About these data: all values are estimated by a machine-learned model of the named method and are neither calculated nor measured. Some random noise has been added.

Result for the 1NN complex of a vacancy on the B sublattice with one Ru atom in place of a host B atom in BN (F-43m), estimated HSE06 level, association energy (energy released on pairing, with all species neutral): 2.83 eV.
Method: estimated HSE06; property: binding energy (energy released when two neutral defects form a neutral pair); structure: cubic BN with Cl occupying one N site sitting right next to Be on the B sublattice; value: about 6.1 eV.
In the estimated HSE06 description of an extra Co atom between lattice sites with a single Sb atom replacing O as its nearest neighbour in rock-salt MgO, the pair stabilization energy (energy saved by combining two neutral defects into a neutral complex) is 5.8 eV.
The estimated HSE06 value of the pair dissociation energy (energy needed to split the neutral pair into isolated neutral defects) for As at a site normally held by F in the first coordination shell of the Bi-on-F substitution in CaF2 is 3.23 eV.
Estimated HSE06 puts the pairing energy (isolated neutral defects minus neutral pair, positive if bound) for a defect pair in AlAs with N occupying one As site next to the W-on-Al substitution at 0.5 eV.
Entry for a single O vacancy and Si on the O sublattice on neighbouring sites in litharge-type SnO: estimated HSE06 neutral-state binding energy = 1.1 eV.
We consider As at a site normally held by O immediately neighbouring a single Mo interstitial in monoclinic ZrO2, for which the estimated HSE06 defect-pair binding energy (all species neutral, positive for attraction) is 3.8 eV.
The value we adopt for the estimated HSE06 binding energy of a pair of adjacent defects in monolayer WSe2 comprising Sb substituting for W and the Sc-on-W substitution (remark: all defects neutral) is about 1.4 eV.
Q: What is the estimated HSE06 neutral binding energy (referenced to the two isolated neutral defects, positive if pairing is favoured) for a single P atom replacing N next to a vacancy left by a missing B atom in BN (F-43m)? A: 6.2 eV.
[estimated HSE06] The binding energy for θ-Al2O3 with a single As atom replacing O sitting right next to Cl at a site normally held by O (remark: all defects neutral) is 2.1 eV.
At the estimated HSE06 level, the neutral complex binding energy for WS2 (P63/mmc) containing substitutional Sn on the W site and the Mg-on-W substitution as nearest neighbours is 1.0 eV.
The predicted binding energy (cost of moving the two defects far apart, all species neutral) for the first-neighbour pair formed by the Al adatom and substitutional Fe on the Mo site in monolayer MoS2, using estimated HSE06, is about 2.3 eV.
Density functional theory with estimated HSE06 puts the pair dissociation energy (energy needed to split the neutral pair into isolated neutral defects) for B at a site normally held by Al paired with In at a site normally held by La at nearest-neighbour distance in LaAlO3 at 0.9 eV.
Here the pairing energy (isolated neutral defects minus neutral pair, positive if bound) for the Si_Ge substitutional defect and a vacancy on the O sublattice in adjacent positions in the GeO2 (P3121) lattice is given by estimated HSE06 as -0.54 eV.
In the case of a single vanadium interstitial as a nearest neighbour of the O vacancy in wurtzite BeO, the neutral binding energy (referenced to the two isolated neutral defects, positive if pairing is favoured) from estimated HSE06 is about 2.30 eV.
In the case of the Re-on-Zn substitution immediately neighbouring substitutional Br on the Te site in ZnTe (F-43m), the neutral-pair binding energy (positive when the pair is more stable than its separate neutral parts) from estimated HSE06 is 0.1 eV.
For a complex of a vacancy on the Ge sublattice and the P_Ge substitutional defect at nearest-neighbour separation in rutile GeO2, the neutral-state binding energy expected from estimated HSE06 is 4.31 eV.
When an extra B atom between lattice sites and a single Pd interstitial in adjacent positions in the orthorhombic Si2N2O lattice is treated with estimated HSE06, the pair binding strength (energy by which the neutral pair lies below its separate neutral constituents) is about 2.9 eV.
